Note: every value here is a machine-learned estimate of the named method's result; none was calculated or measured. Some random noise has been added.

The bulk-to-interface segregation energy for the amorphous ErLaO3/Si(001) interface with S occupying one Si site (remark: an idealized interface; a learned potential made the glass), according to estimated r2SCAN, is -1.5 eV.
The interface segregation energy (lowest-energy interface site minus semiconductor bulk site) obtained with estimated r2SCAN for a single N atom replacing Si sitting between the TiSi film and the SiGe(001) surface (remark: an idealized interface) is about -2.9 eV.
If estimated r2SCAN is used for an extra Mn atom between lattice sites at the interface between Yb3Ge5 (AlB2 type with ordered vacancies) and Si(111) (remark: an idealized interface), the resulting segregation energy (minimum dopant energy over interface sites minus its energy within the semiconductor) is -0.75 eV.
Turning to interstitial Ti at the C49-TiSi2/SiGe(001) interface (remark: an idealized interface), the estimated r2SCAN segregation energy per atom (most stable interface position minus a position inside the semiconductor) amounts to -2.12 eV.
Using estimated r2SCAN, we find that the best-site segregation energy (interface minus semiconductor interior) for interstitial N at the junction of Ta2B and Si(001) (remark: an idealized interface) is -1.14 eV.
Density functional theory with estimated r2SCAN puts the interfacial dopant segregation energy for a substitutional As atom at an interface site in the CoSi/Si(111) stack (remark: an idealized interface) at -0.52 eV.
The predicted segregation energy (final minus initial energy as the dopant leaves the semiconductor interior for the best interface site) for the Zr interstitial in the interfacial region of VNi2/Ge(001) (remark: an idealized interface), using estimated r2SCAN, is -1.9 eV.
Method: estimated r2SCAN; property: minimum segregation energy (interface minus semiconductor interior, at the most favourable site); structure: the Mg-on-Si substitution placed at the HfGe-on-Si(110) interface (remark: an idealized interface); value: -4.2 eV.
Here the segregation energy (final minus initial energy as the dopant leaves the semiconductor interior for the best interface site) for N substituting for Si at the interface of GdSi2 on Si(110) (remark: an idealized interface) is given by estimated r2SCAN as -3.95 eV.
Using estimated r2SCAN, we find that the segregation energy (final minus initial energy as the dopant leaves the semiconductor interior for the best interface site) for Mn at an interstitial site at the junction of CaSi and Ge(001) (remark: an idealized interface) is about -2.3 eV.
Going by estimated r2SCAN, the segregation energy (final minus initial energy as the dopant leaves the semiconductor interior for the best interface site) for In occupying one Si site placed at the Yb-on-Si(111) interface (remark: an idealized interface) should be about -1.1 eV.
The estimated r2SCAN functional places the interface segregation energy (lowest-energy interface site minus semiconductor bulk site) for an extra vanadium atom between lattice sites at the interface of amorphous ScTaO4 on Si(001) (remark: an idealized interface; a learned potential made the glass) at about -1.15 eV.
The entry for the F interstitial at the PtSi/Ge(110) interface (remark: an idealized interface) records the estimated r2SCAN interface segregation energy (lowest-energy interface site minus semiconductor bulk site) as -0.4 eV.
For interstitial Ta at an interface site in the TiRh3 (relaxed from COD 1537861)/SiGe(110) stack (remark: an idealized interface), the estimated r2SCAN dopant segregation energy (best interface site relative to the semiconductor interior, negative if the interface is preferred) is -1.9 eV.
The estimated r2SCAN prediction for the interfacial dopant segregation energy of Sn at a site normally held by Si at the interface of Ru on Si(110) (remark: an idealized interface) is about -0.63 eV.
Turning to an interstitial B atom at the buried interface of ZrOs-covered Si(001) (remark: an idealized interface), the estimated r2SCAN segregation energy (best interface site versus semiconductor bulk, negative values favour pile-up) amounts to -3.3 eV.
